ML estimates for materials that may not exist (not first-principles results):

| compound | space group | theory | bulk modulus [GPa] |
|---|---|---|---|
| Ag₂AuCa₄Zn | P-3 | ML-r2SCAN | 39 |